Within ML-PBEsol, NiRuScSi$_{3}$ in I4/mmm, no. 139 is found to have a room-temperature resistivity of 42.5 μΩ-cm. amorphous BN on 4H-SiC was studied in ML-r²SCAN with hybrid band edges (remark: a learned potential made the glass; this method failed a lab check), where its conduction-edge offset (barrier for electrons) equals 2.24 eV. Within ML-r2SCAN, Ag$_{6}$Mg$_{3}$Ca$_{4}$Sr$_{16}$ in C2/m, no. 12 is found to have a predicted band gap E$_{g}$ of 0.00 eV. Within ML-r²SCAN with HSE06's shift, a-La$_{0.48}$Ti$_{0.36}$Al$_{0.16}$O$_{1.68}$ (remark: a learned potential made the glass; this method failed a lab check) is found to have a predicted Tauc gap of 4.65 eV. Within ML-r²SCAN+U, PtZr$_{2}$O$_{6}$ in P321, no. 150 is found to have a formation enthalpy of -2.71 eV per atom. CaAu$_{4}$CuMg$_{2}$ in R-3m, no. 166 was studied in ML-r2SCAN, where its ω$_{p}$ equals 6.15 eV. The (100) face of V$_{2}$Nb$_{3}$Ti$_{10}$O$_{20}$ in Imm2, no. 44 was studied in ML-r²SCAN+U, where its IP equals 3.52 eV. Within ML-r2SCAN, In$_{4}$Pd$_{4}$Y$_{3}$ in Immm, no. 71 is found to have an ω$_{p}$ of 3.79 eV.